Approximate values from a learned model for possibly hypothetical materials (not simulated directly).

Calculations on RaGdAgS3 (space group C2/m) with ML-r2SCAN+rVV10 yield a me* (DOS) of 0.5 m_0.

With ML-r2SCAN+rVV10, we obtain for Rb2PuBr5Cl (space group I4mm) a formation energy E_f calculated with spin–orbit coupling (SOC) of -1.9 eV/atom.

Calculations on K2HfCl6 (space group Pbam) (300 K) with ML-r2SCAN+rVV10 yield a tunnelling contribution as a percentage of thermal conductivity of 38.

With ML-r2SCAN+rVV10, we obtain for P63/mmc molybdenum ditelluride (0001) with a Fm-3m lanthanum antimonide (100) overlayer a shortest nearest-neighbour distance across the interface of 3.5 Å.

Calculations on Cu4Se3Br (space group Pmn21) with ML-r2SCAN yield a magnetisation μ0M of 0.03 T.

With ML-r2SCAN, we obtain for Hf4Mn2V7W8 (space group Amm2) an imaginary part of the interband dielectric function at 3 eV of 20.

With ML-r2SCAN, we obtain for Hf7Co9Si4 (space group Pca21) a CIE L* of 78.

Calculations on CaVAsF6 (space group P3) with ML-HSE06 yield a predicted direct band gap with SOC of 3.0 eV.

With ML-r2SCAN+rVV10, we obtain for Ba3Mg2Sr4 (space group C2/m) an imaginary part of the dielectric function at 633 nm of 6.

Calculations on NdB3AsP3O14 (space group Cm) with ML-r2SCAN+U and HSE06 yield an ionic dielectric constant of 6.

Calculations on BaTi6Ta3C6O6 (space group C2/m) with ML-r2SCAN yield an E_coh of 7.2 eV/atom.

Calculations on Ca2MnTa2O8 (space group C2/c) with ML-r2SCAN+U yield a cv at 298 K of 0.40 J/(g K).

Calculations on Na4Li3GdSc2Br6Cl12 (space group P2/c) with ML-r2SCAN+rVV10 yield an E(next same-spin CB) − E(lowest CB) of 0.0 eV.

Calculations on MnSe3O9 (space group Cc) with ML-r2SCAN+U yield a logarithmic volume derivative of the magnetic moment of 0.0.

With ML-r2SCAN+U, we obtain for Li5MnFe6F20 (space group P4332) a density of 3.6 g/cc.

With ML-r2SCAN, we obtain for CrW3O12 (space group P1) (at 300 K) a median mean free path of heat-carrying phonons of 14 nm.

With ML-r2SCAN+rVV10, we obtain for amorphous Hf17.7Zr11.3Mg6.4O64.5 (remark: a learned potential made the glass) a ⟨CN_cation⟩ of 6.2.

Calculations on Sr3MnN3 (space group P63/m) with ML-r2SCAN shifted to the HSE06 gap yield an ordinary-ray index of refraction at a wavelength of 589 nm of 2.5.

Calculations on HfTa4W5 (space group P4/mmm) with ML-r2SCAN yield an elastic stiffness constant C12 of 186 GPa.

Calculations on RhSbP (space group P21/c) with ML-r2SCAN + SOC yield a SOC-induced conduction-band spin splitting of 0 meV.

Calculations on Ca12Zr10Cu2B3Sb7 (space group Cm) with ML-r2SCAN yield a ħω of the lowest plasmon of 14 eV.

Calculations on Ba2LaSrSe4 (space group P2/m) with ML-r2SCAN+rVV10 yield an imaginary part of the interband dielectric function at 1.25 eV of 0.56.

Calculations on TaNbFeW (space group F-43m) with ML-r2SCAN yield a formation energy E_f calculated with spin–orbit coupling (SOC) of 0.0 eV/atom.

Calculations on KScSe2 (space group R-3m) with ML-r2SCAN+rVV10 yield a hole effective mass along [001] of 4 m_0.